Predictions of a model fitted to DFT for real and hypothetical materials (not simulated directly):

Compound; Space group; Theory; Result
YZrLi; P-62m, no. 189; ML-r²SCAN; free-carrier plasma frequency 2.01 eV
Y₃Zn₅Ga₂₂Au₄; Cmmm, no. 65; ML-r²SCAN; free-carrier plasma frequency 4.30 eV
Ta₂Cu₂NiPt₂; F-43m, no. 216; ML-r²SCAN; free-carrier plasma frequency 2.37 eV
VWB₃; Cmcm, no. 63; ML-r²SCAN; free-carrier plasma frequency 5.13 eV
AlNiRuIn; F-43m, no. 216; ML-r²SCAN; free-carrier plasma frequency 4.65 eV
Zr2Ti4MnNb8In; C2; ML-r²SCAN; free-carrier plasma frequency 2.71 eV
Hf₄NbIn₃; Imm2, no. 44; ML-r²SCAN; free-carrier plasma frequency 2.78 eV
Cu₈In₂Al; C2/m, no. 12; ML-r²SCAN; free-carrier plasma frequency 7.59 eV
Mg₉Zn₃Cu₄Pd₄₀; P1, no. 1; ML-r2SCAN, from the Fermi surface; mean plasma frequency 3.50 eV
MgPt2Ag6; C2/m; ML-r²SCAN; free-carrier plasma frequency 6.29 eV
Hf₄ZnIn₁₈Pd₁₆Au₃; P31m, no. 157; ML-r²SCAN; free-carrier plasma frequency 3.80 eV
YPdPtAl; P-3m1, no. 164; ML-r²SCAN; free-carrier plasma frequency 4.85 eV